Surrogate-model predictions

compound  space group  case  theory  result
bixbyite In2O3  Ia-3  Mn on In's site next to Ta on In's site  ML-predicted HSE06  Eb for neutral pair from neutral constituents (energy released on pairing) 0.23 eV
ZnO  -  nearest-neighbor O_{Zn}–S_{O} pair  surrogate HSE06  Eb for O_{Zn}•• + S_{O}× -> (O_{Zn}-S_{O})•• (energy released on pairing) 1.52 eV